| Compound | Symmetry | Functional | Predicted electronic band gap [eV] |
|---|---|---|---|
| AsNa<sub>5</sub>Se<sub>5</sub> | #10 | ML-hybrid DFT (HSE06) | 1.15 |
| H<sub>26</sub>N<sub>24</sub>Se<sub>4</sub>V | #1 | ML-hybrid DFT (HSE06) | 2.90 |
| Ra<sub>2</sub>S<sub>4</sub>Si | #62 | ML-G0W0 with spin-orbit coupling | 4.78 |
| AlSe<sub>3</sub>Si | #162 | ML-G0W0 with spin-orbit coupling | 2.90 |
| Ir<sub>2</sub>KO<sub>9</sub>Sr<sub>3</sub> | #14 | ML-hybrid DFT (HSE06) | 1.20 |
| Li5Ta4O12F | P21/c | ML-hybrid DFT (HSE06) | 5.35 |
| CrGaMgO<sub>4</sub> | #74 | ML-hybrid DFT (HSE06) | 4.73 |
| Zn3Cr4In4GaSb3 | P-43m | ML-hybrid DFT (HSE06) | 0.00 |
| Be<sub>3</sub>Ga<sub>6</sub>Ge<sub>8</sub>N<sub>24</sub>Si<sub>4</sub> | #62 | ML-hybrid DFT (HSE06) | 4.10 |
| Hf<sub>7</sub>Se<sub>26</sub>Sn<sub>11</sub>Sr | #4 | ML-G0W0 with spin-orbit coupling | 1.34 |
| AlCdLiMgTe<sub>4</sub> | #9 | ML-hybrid DFT (HSE06) | 2.79 |
| Ba6Mg11F34 | P-1 | ML-hybrid DFT (HSE06) | 9.30 |
| SbSc<sub>6</sub>Te<sub>4</sub> | #63 | ML-hybrid DFT (HSE06) | 0.00 |
| AsMn<sub>2</sub>PSr | #107 | ML-hybrid DFT (HSE06) | 1.08 |
| Ni<sub>7</sub>O<sub>32</sub>Th<sub>24</sub>V | #8 | ML-hybrid DFT (HSE06) | 0.11 |
| CaO<sub>6</sub>PuSr<sub>2</sub> | #14 | ML-G0W0 with spin-orbit coupling | 2.95 |
| Cu8Mn7SnO16 | P-1 | ML-hybrid DFT (HSE06) | 1.29 |
| BaCdZnSe3 | Cmcm | ML-hybrid DFT (HSE06) | 2.21 |
| AlIn<sub>3</sub>O<sub>8</sub>Tl<sub>4</sub> | #9 | ML-hybrid DFT (HSE06) | 2.33 |
| C<sub>9</sub>H<sub>5</sub>O<sub>5</sub>Re | #2 | ML-hybrid DFT (HSE06) | 3.93 |
| CrSe<sub>3</sub>Sn | #82 | ML-hybrid DFT (HSE06) | 0.00 |
| BaGe<sub>8</sub>Sr<sub>7</sub>Zn<sub>8</sub> | #62 | ML-hybrid DFT (HSE06) | 0.00 |
| Ag<sub>7</sub>F<sub>12</sub>Rh | #99 | ML-hybrid DFT (HSE06) | 0.04 |
| La9In5S21 | R3 | an ML model of an optimally tuned hybrid with spin-orbit coupling | 3.31 |